Estimated by a model fitted to DFT

{"compound": "alpha-SnO", "space_group": "P4/nmm", "system": "defect pair of an interstitial F atom and Cu at the Sn position (F_{i}–Cu_{Sn})", "method": "estimated HSE06 hybrid DFT", "pairing energy for EF at the CBM (positive means attraction) [eV]": 0.01}